Rough figures, taken from calculations and perturbed at random

With approximate HSE06, we obtain for a complex of a substitutional C impurity at the S site and a substitutional Ta impurity at the Mo site (C_S–Ta_Mo) in molybdenite (MoS2) (P63/mmc, No. 194) a binding energy (positive if they attract) (Fermi level at mid-gap) of -0.01 eV.